Machine-learning estimates, not calculations

* I4/m Ti5Te4(110) on Fm-3m TiC(100): surrogate r2SCAN+rVV10 W$_{sep}$ 0.88 J/m²